Estimates for ideal, clean interfaces

Pm-3m HfIr3(110) on I4/m Ga2Te5(101) / ML-r2SCAN+rVV10 (remark: this method failed a lab check: work of separation) / work of separation W_sep 2.9 J m⁻²
hexagonal NbN(101̄2)/trigonal La₂O₂S(0001) / ML-r2SCAN+rVV10 (remark: this method failed a lab check: work of separation) / work of separation W_sep 2.1 J m⁻²
I4/mmm TiAl3(001) on I4/mcm Ba3SiO5(110) / ML-r2SCAN+rVV10 (remark: this method failed a lab check: work of separation) / work of separation W_sep 1.7 J m⁻²
Pt(001) on a Si-terminated Ti₃SiC₂(0001) substrate / ML-r2SCAN+rVV10 (remark: this method has passed no lab check, and failed one on pairs that react) / work of separation W_sep 5.6 J m⁻²
cubic NiMnSb(110)/orthorhombic InS(100) / ML-r2SCAN+rVV10 (remark: this method failed a lab check: work of separation) / work of separation W_sep 1.3 J m⁻²
tetragonal Nb₃Si(100)/cubic LiCl(100) / ML-r2SCAN+rVV10 (remark: this method failed a lab check: work of separation) / work of separation W_sep 0.7 J m⁻²
cubic CuS₂(110)/cubic NaCl(100) / ML-r2SCAN+rVV10 (remark: this method failed a lab check: work of separation) / work of separation W_sep 0.2 J m⁻²
orthorhombic PrScO₃(100)/tetragonal BaTiO₃(110) / ML-r2SCAN+rVV10 / work of separation W_sep 2.8 J m⁻²
hexagonal GaN(101̄0)/orthorhombic Zn₂SnO₄(101) [spinel (111)] / ML-r2SCAN+rVV10 / work of separation W_sep 2.2 J m⁻²
Fm-3m DyH2(111) on P-4m2 HgCdTe2(100) [zincblende (110)] / ML-r2SCAN+rVV10 (remark: this method failed a lab check: work of separation) / work of separation W_sep 1.2 J m⁻²
P63/mmc PtSn(10-10) on P63/mmc PtSb(10-10) / ML-r2SCAN+rVV10 / work of separation W_sep 2.2 J m⁻²
orthorhombic Fe₃Al₂Si₄(010)/cubic RuAl(100) / ML-r2SCAN+rVV10 / work of separation W_sep 6.4 J m⁻²
Fm-3m Pt(110) on Pm-3m SrHg(111) / ML-r2SCAN+rVV10 / work of separation W_sep 3.2 J m⁻²
cubic YbIn(111)/cubic Pb(100) / ML-r2SCAN+rVV10 / work of separation W_sep 1.3 J m⁻²
orthorhombic TiB(001)/cubic CuBr(110) / ML-r2SCAN+rVV10 (remark: this method failed a lab check: work of separation) / work of separation W_sep 2.1 J m⁻²
orthorhombic PbBr₂(100)/cubic BP(110) / ML-r2SCAN+rVV10 / work of separation W_sep 0.4 J m⁻²